Surrogate-model predictions

ML-HSE06 predicts that a single Cl interstitial adjacent to an interstitial Cr atom in silicon (remark: shallow levels aren't counted) has a transition level above valence band (+1/0) of 0.99 eV. ML-HSE06 predicts that Ag on the Ge sublattice paired with Mg occupying one Ge site at nearest-neighbour distance in quartz-type GeO2 (remark: shallow levels aren't counted) has a transition level above valence band (0/-1) of 1.77 eV.